Values estimated by a neural network for possibly hypothetical materials (not first-principles results).

- C3H6BrLiN2 (P21/c): ML-HSE electronic permittivity 2.51
- CaMg(O2)2 (C2): ML-r²SCAN electronic permittivity 3.06
- ordered P2WSe7.5S0.5 (P-3m1): ML-r2SCAN and r2SCAN+rVV10 electronic permittivity 7.19
- Ba2O(CO3) (P212121): ML-HSE electronic permittivity 3.00
- ZnHClO (P63mc): ML-HSE electronic permittivity 2.98
- Rb5Co5Si3Ge2 (Fm-3m): ML-r²SCAN electronic permittivity 10.1
- AlMoO4 (C2/m): ML-r2SCAN+U electronic permittivity 5.49
- Sr7Cu4Tc6O21 (P2/c): ML-r2SCAN+U and HSE06 electronic permittivity 6.04
- Lu2Tl2Cr3WO16 (Cmmm): ML-r²SCAN electronic permittivity 3.90
- Ce6Cu2ZrO16 (Fddd): ML-r2SCAN+U and PBEsol+U electronic permittivity 7.61
- CeGaO2N (Pnma): ML-HSE electronic permittivity 6.47
- LaHfNbO5 (P1): ML-HSE electronic permittivity 5.54
- Cs2Ba(O2)2 (I-42d): ML-r²SCAN electronic permittivity 3.06
- Sr2Ca4Zr2TiO12 (I4/mmm): ML-HSE electronic permittivity 3.85
- Mg2HfSe4 (P4122): ML-r²SCAN electronic permittivity by r2SCAN 6.36
- YCd4O(AlO3)3 (Cm): ML-r²SCAN electronic permittivity 3.82
- CaYCuSeS2 (Cmcm): ML-HSEsol electronic permittivity 5.89
- Na3Li4Ga8AgTe16 (Cm): ML-r²SCAN electronic permittivity by r2SCAN 6.96
- Cu2Hg3S4 (C2/c): ML-r²SCAN electronic permittivity by r2SCAN 10.9
- ZnGa2SiO6 (Pbcm): ML-HSE electronic permittivity 3.23
- Cs2SnTe3 (C2/m): ML-r2SCAN+rVV10 and HSE06 electronic permittivity 4.67
- Cs3(CO3)Cl (Pnma): ML-r²SCAN electronic permittivity by r2SCAN 2.49
- Y3PrS7 (Cmcm): ML-r²SCAN electronic permittivity 7.36
- Na4Li3Al6GeTe14 (P-1): ML-r²SCAN electronic permittivity by r2SCAN 5.96
- K3Sr(CO3)(PO4) (P21): ML-HSE electronic permittivity 2.33
- ordered In0.25Ga0.75P (P-43m): ML-r2SCANh electronic permittivity 9.0
- Ba2Zn4Ag2Po2O7 (P63mc): ML-r2SCAN and r2SCAN+rVV10 electronic permittivity 6.01
- RbCuPaTe3 (P1): ML-HSE electronic permittivity 6.66
- AgMgAlF6 (P-1): ML-HSE electronic permittivity 2.06
- InF3 (Pm-3m): ML-r2SCAN+U and HSE06 electronic permittivity 1.97
- Na8Sb7PF48 (P31m): ML-r²SCAN electronic permittivity 1.87
- Ga3O3(AsO4) (R3m): ML-HSE electronic permittivity 3.27